Surrogate-model predictions

Compound; Functional; Remark; Interfacial work of separation [J/m2]
Pm-3m HfRu(110) on P6422 TaSi2(0001); ML-estimated r²SCAN+rVV10; -; 4.45
Pnma PtGe (001) on P4/nmm LaSF (101); ML-estimated r²SCAN+rVV10; this method failed a lab check: work of separation; 0.83
P2₁3 PtAl (110) on P6₃/mmc Ti (0001); ML-estimated r²SCAN+rVV10; -; 4.49
P2₁/m Ir₄Si₅ (101̄) on P3̄m1 ZrS₂ (0001); ML-estimated r²SCAN+rVV10; this method failed a lab check: work of separation; 0.91
W-ended WC (0001) (tungsten carbide type)–Ca (111) interface; ML-estimated r²SCAN+rVV10; this method has passed no lab check, and failed one on pairs that react; 2.27
Zr(0001) on B-ended HfB2(0001) (aluminium diboride structure); ML-estimated r²SCAN+rVV10; this method has passed no lab check, and failed one on pairs that react; 7.8
Cmcm ZrGe₂ (001) on F4̄3m GaP (110); ML-estimated r²SCAN+rVV10; this method failed a lab check: work of separation; 1.13
Au(001) on BaO(110) (rock salt structure); ML-estimated r²SCAN+rVV10; this method failed a lab check: a work of adhesion's change between two substrates; 1.04
Cmc2₁ K₂S₃ (010) on I4̄2d CuBS₂ (101); ML-estimated r²SCAN+rVV10; -; 0.7
P6/mmm NdGa2(0001) on P63/mmc Ru(10-11); ML-estimated r²SCAN+rVV10; -; 4.16
Cmcm CaAg (001) on P2₁/c Co₂Al₉ (101); ML-estimated r²SCAN+rVV10; -; 2.01
P3̄m1 Ta₂C (101̄0) on R3̄m CdCl₂ (0001); ML-estimated r²SCAN+rVV10; this method failed a lab check: work of separation; 1.82